This document contains no calculations or measurements, only machine-learned estimates of what each named method would give. Some random noise has been added.

The predicted relaxed work of separation (cost per unit area of detaching the film, with the impurity on the more favourable face) for Ta(110) on Al-ended Ti2AlN(0001) (211 MAX structure) with B at 0.20 monolayer coverage trapped beneath the film (remark: this method has passed no lab check, and failed one on pairs that react), using estimated r2SCAN+rVV10, is 4.39 J/m².
Modelling Ta(110)/molybdenum disilicide-type WSi2(101) with 4.3 atoms/nm² of Cl between film and substrate (remark: not checked against measurements) with estimated r2SCAN, one finds that the film-substrate work of separation (including relaxation, with the impurity remaining on the surface where it is more stable) is 0.78 J/m².
For the work of adhesion (energy per area to part the interface into relaxed surfaces, leaving the impurity where the energy is lower) for a film of NiAl(110) on TiO2-ended SrTiO3(001) (cubic perovskite structure) with B at 6.6 atoms per nm² at the interface (remark: not checked against measurements), the estimated r2SCAN value is 1.9 J/m².
The value we adopt for the estimated r2SCAN+rVV10 film-substrate work of separation (including relaxation, with the impurity remaining on the surface where it is more stable) of the Mo(110)-on-Sr-ended orthorhombic perovskite-type SrHfO3(010) interface carrying 3.0 N atoms per square nanometre (remark: this method failed a lab check: a work of adhesion's change between two substrates) is about 1.0 J/m².
For the Rh(001)/quartz-type SiO2(0001) stack with H at a coverage of 0.40 ML between the layers (remark: this method failed a lab check: a work of adhesion's change between two substrates), estimated r2SCAN+rVV10 gives the interfacial work of separation as 0.42 J/m².
With exchange and correlation described by estimated r2SCAN+rVV10, the relaxed adhesion energy (work per area to split the interface, minimized over which surface keeps the impurity) for an overlayer of Au(111) on rhombohedral trifluoride-type AlF3(01-12) with H at a coverage of 1 ML at the buried interface (remark: this method failed a lab check: a work of adhesion's change between two substrates) is 0.5 J/m².
The predicted relaxed work of adhesion for rock salt-type TaN(110) covered first with 8.6e14 atoms/cm² of Cl and then with Cu(001) (remark: this method has passed no lab check, and failed one on pairs that react), using estimated r2SCAN+rVV10, is 1.1 J/m².
Using estimated r2SCAN+rVV10, we find that the relaxed adhesion energy (work per area to split the interface, minimized over which surface keeps the impurity) for W(110) in contact with Sr-ended SrVO3(001) (cubic perovskite structure) across an interface containing a sheet density of 1.4e15 Cl atoms per cm² (remark: this method has passed no lab check, and failed one on pairs that react) is about 1.9 J/m2.
Our estimated r2SCAN estimate of the work of adhesion (energy per area to part the interface into relaxed surfaces, leaving the impurity where the energy is lower) for Ag(001)/MgF2(100) (rutile structure) with Al at a dose of 6.0e14 cm^-2 between film and substrate (remark: not checked against measurements) is 0.28 J/m².
Here the separation energy per unit area (after relaxation, impurity kept on the side that minimizes the energy) for the Tl(0001)/Ti2N(110) (anti-rutile structure) interface with 1.3e15 Si atoms per square centimetre (remark: this method has passed no lab check, and failed one on pairs that react) is given by estimated r2SCAN+rVV10 as about 1.2 J/m².
The estimated r2SCAN result for the impurity-modified work of separation of Co(0001) in contact with Sr-ended orthorhombic perovskite-type SrHfO3(101) across an interface containing N at a dose of 3.8e14 cm^-2 (remark: not checked against measurements) is about 1.2 J/m2.
At the estimated r2SCAN level, the separation energy per unit area (after relaxation, impurity kept on the side that minimizes the energy) for the Ag(001)/C40-type TaSi2(11-21) interface with H at a coverage of 3/4 ML (remark: not checked against measurements) is about 0.93 J/m2.
The estimated r2SCAN result for the work of separation after relaxation of Rh(001) on lithium niobate-type LiNbO3(11-20) with F at 6.1 atoms per nm² where the two meet (remark: not checked against measurements) is about 1.4 J/m2.
The estimated r2SCAN+rVV10 work of separation (relaxed separated slabs minus the joined interface, per unit area, with the impurity on its preferred side) for Nb(110) on Ta-ended CuAl2-type Ta2B(001) with B at a coverage of 3/4 ML where the two meet (remark: this method has passed no lab check, and failed one on pairs that react) is 6.0 J/m².
The entry for Ca(111) on Ti-ended Ti2AlC(0001) (211 MAX structure) with N at a dose of 6.2e14 cm^-2 where the two meet (remark: this method has passed no lab check, and failed one on pairs that react) records the estimated r2SCAN+rVV10 relaxed work of adhesion as 2.54 J/m2.
